ML-r²SCAN+U predicts that VGa3O6 (C2/m, #12) has a maximum local magnetic moment of 1.57 Bohr magnetons. ML-r²SCAN shifted to the HSE06 gap predicts that CdHgS3O12 (P1) has a static refractive index n(0) of 1.69.